Machine-learning estimates, not calculations

| formula | method | remark | ideal work of separation [J/m^2] |
|---|---|---|---|
| TiSi2(021) (Cmcm)/NdGaO3(001) | surrogate r²SCAN+rVV10 | this method failed a lab check: work of separation | 1.5 |
| Nb3Au(111)/fcc Co(111) | surrogate r²SCAN+rVV10 | - | 4 |